Machine-learning estimates, not calculations

1. cubic BAs, La_B-Mg_B complex: ML-hybrid DFT (HSE06) binding energy of the complex (positive if bound) for La_B^× + Mg_B′ -> (La_B–Mg_B)′ 0.07 eV